triclinic strontium pyrovanadate (010) (P-1, #2) by ML-r²SCAN -> predicted surface gap 3.23 eV
monoclinic SrBi2O4 (100) (C2/m, #12) by ML-r²SCAN -> predicted surface gap 3.02 eV
trigonal germanium monosulfide (10-11) (P-3c1, #165) by ML-r²SCAN -> predicted surface gap 0.79 eV
triclinic Mn(PO4)I (100) (P-1, #2) by ML-r²SCAN+U -> predicted surface gap 1.75 eV